(W,Ho)O<sub>x</sub>-inserted amorphous SiO<sub>2</sub>/HfO<sub>2</sub> (inserted cations: 75% W, 25% Ho) by ML-r²SCAN (remark: a learned potential made the glass; this method failed a lab check; the HfO2 is largely crystalline) -> gate threshold voltage shift -0.181 V
(Gd,Lu)O<sub>x</sub>-inserted amorphous SiO<sub>2</sub>/HfO<sub>2</sub> (inserted cations: 50% Gd, 50% Lu) by ML-r²SCAN (remark: a learned potential made the glass; this method failed a lab check; the HfO2 is largely crystalline) -> gate threshold voltage shift -0.345 V
(Nd,Mg)O<sub>x</sub>-inserted amorphous SiO<sub>2</sub>/HfO<sub>2</sub> (inserted cations: 75% Nd, 25% Mg) by ML-r²SCAN (remark: a learned potential made the glass; this method failed a lab check; the HfO2 is largely crystalline) -> gate threshold voltage shift -0.543 V
(Ac,Zr)O<sub>x</sub>-inserted amorphous SiO<sub>2</sub>/HfO<sub>2</sub> (inserted cations: 75% Ac, 25% Zr) by ML-r²SCAN (remark: a learned potential made the glass; this method failed a lab check; the HfO2 is largely crystalline) -> gate threshold voltage shift -0.507 V
(Po,Sc)O<sub>x</sub>-inserted amorphous SiO<sub>2</sub>/HfO<sub>2</sub> (inserted cations: 50% Po, 50% Sc) by ML-r²SCAN (remark: a learned potential made the glass; this method failed a lab check; the HfO2 is largely crystalline) -> gate threshold voltage shift -0.685 V
amorphous SiO2/HfO2 with an oxide layer of 50% Pr and 50% Ho by ML-r²SCAN (remark: a learned potential made the glass; this method failed a lab check; the HfO2 is largely crystalline) -> gate threshold voltage shift -0.488 V
(Sm,Ta)O<sub>x</sub>-inserted amorphous SiO<sub>2</sub>/HfO<sub>2</sub> (inserted cations: 75% Sm, 25% Ta) by ML-r²SCAN (remark: a learned potential made the glass; this method failed a lab check; the HfO2 is largely crystalline) -> gate threshold voltage shift -0.357 V
(Lu,Mg)O<sub>x</sub>-inserted amorphous SiO<sub>2</sub>/HfO<sub>2</sub> (inserted cations: 75% Lu, 25% Mg) by ML-r²SCAN (remark: a learned potential made the glass; this method failed a lab check; the HfO2 is largely crystalline) -> gate threshold voltage shift -0.264 V
amorphous SiO2/HfO2 with an oxide layer of 50% C and 50% Ti by ML-r²SCAN (remark: a learned potential made the glass; this method failed a lab check; the HfO2 is largely crystalline) -> gate threshold voltage shift -0.274 V
amorphous SiO2/HfO2 with an oxide layer of Mo by ML-r²SCAN (remark: a learned potential made the glass; this method failed a lab check; the HfO2 is largely crystalline) -> gate threshold voltage shift -0.245 V
(Mg,Li)O<sub>x</sub>-inserted amorphous SiO<sub>2</sub>/HfO<sub>2</sub> (inserted cations: 75% Mg, 25% Li) by ML-r²SCAN (remark: a learned potential made the glass; this method failed a lab check; the HfO2 is largely crystalline) -> gate threshold voltage shift -0.532 V
amorphous SiO2/HfO2 with an oxide layer of 75% Th and 25% Li by ML-r²SCAN (remark: a learned potential made the glass; this method failed a lab check; the HfO2 is largely crystalline) -> gate threshold voltage shift -0.586 V